Within ML-r²SCAN, the (001) face of monoclinic SrB₂N₁₆ (#12) is found to have an E_surf of 0.10 J m-2. Within ML-r²SCAN, the (112) surface of Y2FIn8 (P4/mmm) is found to have an E_surf of 0.56 J m-2. Within ML-r²SCAN, the (100) face of monoclinic Li₃Y₂TiS₆ (#12) is found to have an E_surf of 0.51 J m-2. Within ML-GGA-PBEsol, the (110) surface of Ba12Li3H12Pt7Au3 (Cmmm) is found to have an E_surf of 0.53 J m-2.